Estimated by a model fitted to DFT

Sn on the Hf site paired with Sr substituting for Hf in polar orthorhombic HfO2 was studied in ML-HSE06, where its binding energy (attraction positive) for Sn_Hf(0) + Sr_Hf(+1) → Sn_Hf–Sr_Hf(+1) equals 0.37 eV.
Within ML-HSE06, the first-neighbour pair formed by a single Al atom replacing Si and a single Na atom replacing Si in α-quartz SiO2 is found to have a complex binding energy for total charge 0 of 1.88 eV.
Within surrogate HSE06, the nearest-neighbour pair of Cl at a site normally held by N and the Ti_Ga substitutional defect in wurtzite GaN is found to have a pair binding energy at total charge +3 of -0.95 eV.
The nearest-neighbour pair of the Sb_Al substitutional defect and the N_O substitutional defect in theta-Al2O3 was studied in ML-estimated HSE06, where its binding energy (positive if they attract) (N_O(-1) + Sb_Al(0) → N_O–Sb_Al(-1)) equals 0.58 eV.
Within estimated HSE06, Cu at an interstitial site with Si substituting for O as its nearest neighbour in rutile TiO2 is found to have a binding energy (positive if they attract) (between neutral defects) of 1.11 eV.
A missing oxygen atom beside a Be_La substitution in rhombohedral LaAlO3 was studied in estimated HSE06, where its energy gain upon Be_La(+1) + v_O(+2) → Be_La–v_O(+3) equals 0.84 eV.
The Nb_Al-Li_i pair in wurtzite AlN was studied in ML-predicted HSE06, where its pair binding energy at total charge +1 equals 0.46 eV.
Within ML-predicted HSE06, the 1NN complex of N at a site normally held by Se with one Ga atom in place of a host W atom in bulk 2H-WSe2 is found to have a complex binding energy, Ga_W(0) + N_Se(0) → Ga_W–N_Se(0) of 0.29 eV.
Cd replacing a Hf atom paired with La at a Zr site in HfZrO4 (Pc) (an ordered alloy) was studied in estimated HSE06, where its reaction energy gain for Cd_Hf(-2) + La_Zr(-1) → Cd_Hf–La_Zr(-3) equals -0.13 eV.
A complex of an extra, interstitial H atom and a Li_i interstitial in cubic Y2O3 (Ia-3) was studied in ML-estimated HSE06, where its complex binding energy with E_F at the conduction band's bottom equals -0.08 eV.
Within ML-HSE06, an Al atom occupying a Si site paired with Cl at a Si site in 4H-SiC (P63mc) is found to have a binding energy evaluated at the valence band's top of 1.18 eV.
Within surrogate HSE06, B on In's site next to Na on In's site in zinc-blende InP is found to have a charge-neutral pair binding energy of 0.43 eV.
A F_i interstitial beside sulfur on the oxygen site in litharge-type SnO was studied in estimated HSE06, where its energy released by the reaction S_O(0) + F_i(-1) → S_O–F_i(-1) equals 0.22 eV.
The Sn_Ca-Zr_Ca pair in fluorite CaF2 was studied in ML-HSE06, where its defect-pair binding energy for Sn_Ca(-1) + Zr_Ca(0) → Sn_Ca–Zr_Ca(-1) equals 1.19 eV.
The Y-on-Zn substitution adjacent to In on the Zn sublattice in InGaZnO4 (P2/m) (an ordered alloy) was studied in surrogate HSE06, where its binding energy associated with In_Zn(+1) + Y_Zn(+1) → In_Zn–Y_Zn(+2) equals -0.3 eV.
One Li atom in place of a host Be atom immediately neighbouring the O monovacancy in wurtzite BeO was studied in ML-estimated HSE06, where its binding energy of the 0 complex equals 1.62 eV.